Estimates for ideal, clean interfaces

## hexagonal NbN (10-10) on tetragonal MoSi2 (001)
ML-estimated r2SCAN+rVV10 results
work of separation: 2.03 J/m²

## Ca (001)/Ga-ended Ti2GaC (0001) interface
ML-estimated r2SCAN+rVV10 results
remark: this method has passed no lab check, and failed one on pairs that react
work of separation: 1.94 J/m²

## cubic Cu3Au (110) on rhombohedral BaTiF6 (10-10)
ML-estimated r2SCAN+rVV10 results
remark: this method failed a lab check: work of separation
work of separation: 0.39 J/m²

## tetragonal Rb2HgO2 (101) on cubic KBr (110)
ML-estimated r2SCAN+rVV10 results
work of separation: 0.34 J/m²

## orthorhombic Pt2Ge3 (100) on hexagonal YB2 (10-10)
ML-estimated r2SCAN+rVV10 results
work of separation: 3.54 J/m²

## rutile RuO2 (100) on orthorhombic Ag2SiO3 (011)
ML-estimated r2SCAN+rVV10 results
remark: this method failed a lab check: work of separation
work of separation: 1.32 J/m²

## cubic SrS (100) on tetragonal BaO2 (001)
ML-estimated r2SCAN+rVV10 results
work of separation: 0.42 J/m²

## bcc Nb (111) on monoclinic InNbO4 (010)
ML-estimated r2SCAN+rVV10 results
remark: this method failed a lab check: work of separation
work of separation: 2.7 J/m²

## I4/mcm Mo5Si3(110) on Pm-3m TiRu(110)
ML-estimated r2SCAN+rVV10 results
work of separation: 4.48 J/m²

## zinc-blende BeTe (110) on tetragonal Cu2ZnGeSe4 (101)
ML-estimated r2SCAN+rVV10 results
work of separation: 0.52 J/m²

## WC-type MoP (10-11) on orthorhombic LaRh (111)
ML-estimated r2SCAN+rVV10 results
work of separation: 2.72 J/m²

## rhombohedral KPrS2 (0001) on cubic InP (111)B
ML-estimated r2SCAN+rVV10 results
work of separation: 0.54 J/m²

## CsCl-type TmTl (110) on orthorhombic ScGe (001)
ML-estimated r2SCAN+rVV10 results
work of separation: 1.87 J/m²

## CsCl-type TmTl (110) on monoclinic Bi2Se3O10 (100)
ML-estimated r2SCAN+rVV10 results
remark: this method failed a lab check: work of separation
work of separation: 3.07 J/m²

## cubic CoGa (111) on orthorhombic InI (010)
ML-estimated r2SCAN+rVV10 results
remark: this method failed a lab check: work of separation
work of separation: 1.6 J/m²

## α-W (111) on orthorhombic YSi (010)
ML-estimated r2SCAN+rVV10 results
work of separation: 3.57 J/m²

## Ir(111) on Si3N4(10−10) (β-silicon nitride structure)
ML-estimated r2SCAN+rVV10 results
remark: this method failed its lab check
work of separation: 2.42 J/m²

## tetragonal MoSi2 (001) on tetragonal PdS (101)
ML-estimated r2SCAN+rVV10 results
remark: this method failed a lab check: work of separation
work of separation: 2.07 J/m²

## cubic MgPd (111) on hexagonal HfB2 (10-11)
ML-estimated r2SCAN+rVV10 results
work of separation: 2.99 J/m²

## cubic RuGe (100) on TiO2 (100) [P42/mnm]
ML-estimated r2SCAN+rVV10 results
work of separation: 0.71 J/m²

## orthorhombic YSi (001) on tetragonal TaO2 (110)
ML-estimated r2SCAN+rVV10 results
work of separation: 1.86 J/m²

## Ir(111) on HfSi2(101) (C49 structure)
ML-estimated r2SCAN+rVV10 results
remark: this method has passed no lab check, and failed one on pairs that react
work of separation: 4.15 J/m²

## cubic ScSb (100) on cubic La (100)
ML-estimated r2SCAN+rVV10 results
work of separation: 1.7 J/m²

## hexagonal NbSe2 (0001) on cubic AlSb (110)
ML-estimated r2SCAN+rVV10 results
remark: this method failed a lab check: work of separation
work of separation: 0.54 J/m²